LaAgAl (P21/c)
functional: ML-r²SCAN
ωp,max: 2.61 eV

V7Co (Im-3m)
functional: ML-r²SCAN
interband contribution to ε2 at 3 eV: 23.0

Mo2MnRh (Ama2)
functional: ML-r²SCAN
r.m.s. Fermi speed: 2.65 ×10⁵ m/s

Ca2MnF6 (P42/mnm)
functional: ML-r2SCAN+U
hole density-of-states effective mass: 13.2 m0

KLaAs4 (I-4)
functional: ML-r2SCAN+rVV10
energy separation between the two lowest conduction bands: 0.49 eV

Ac2Pd2O5 (P42/m)
functional: ML-r²SCAN
predicted volume deformation potential of the band gap aV: -1.98 eV

WS2 (P63/mmc), Sm on W's site
functional: ML-r2SCAN+rVV10 with HSE06 band edges
remark: further charges may be stable; 4f levels left out
acceptor level (0/−) below Ec: 1.46 eV

La6Bi2Pb5O6 (C2/m)
functional: ML-r²SCAN
density: 8.13 g/cm³

LiHgPb2 (Pmma)
functional: ML-r²SCAN
universal anisotropy index (5G_V/GR + KV/KR − 6): 2.9

Ba5LaSb2Pd4W4 (Cm)
functional: ML-r²SCAN
single-crystal elastic constant C33: 73 GPa

RaGa2TeO6 (C2/c)
functional: ML-r²SCAN
hole Fröhlich coupling constant: 7.6

BaSeS2 (P-421m), evaluated at temperature T = 300 K
functional: ML-r2SCAN+rVV10
lattice thermal conductivity κl in the c direction: 1.97 W/m·K

Hf3Ti2Ge2IrPb4O18 (Cm)
functional: ML-r²SCAN
predicted volume deformation potential of the band gap aV: 0.50 eV

LaSiF7 (P21/c)
functional: ML-r2SCAN shifted to the HSE06 gap
n∞: 1.424

CdTi4S8 (R-3m), evaluated at temperature T = 300 K
functional: ML-r2SCAN+rVV10
wavenumber below which vibrational modes carry 50% of the heat current: 54.3 cm^-1

CoRhGe (P4/nmm)
functional: ML-r²SCAN
spectral reflectance R(λ) at 633 nm: 53.0 %